Estimates for ideal, clean interfaces

- P-3m1 HfS2(0001) on Fm-3m SrSe(100): surrogate r²SCAN+rVV10 interfacial work of separation 0.32 J m-2
- Ti(0001) deposited on B-ended MoB2(0001): surrogate r²SCAN+rVV10 (remark: this method has passed no lab check, and failed one on pairs that react) interfacial work of separation 7.57 J m-2
- P4/mmm MnPt(110) on R-3m RbTmO2(10-11): surrogate r²SCAN+rVV10 (remark: this method failed a lab check: work of separation) interfacial work of separation 0.59 J m-2
- V3S(110) on a Rb2TeCl6(100) substrate: surrogate r²SCAN+rVV10 (remark: this method failed a lab check: work of separation) interfacial work of separation 0.45 J m-2
- ScNi2(100) on an InBi(001) substrate: surrogate r²SCAN+rVV10 interfacial work of separation 2.31 J m-2
- Zr5Al3C(10-10) on a PrPt2(100) substrate: surrogate r²SCAN+rVV10 interfacial work of separation 3.37 J m-2
- P4/mmm MnPt(101) on Fm-3m Pd(111): surrogate r²SCAN+rVV10 interfacial work of separation 4.19 J m-2
- ZrSi2(001) on a Ge2Sb2Te5(0001) substrate: surrogate r²SCAN+rVV10 (remark: this method failed a lab check: work of separation) interfacial work of separation 0.7 J m-2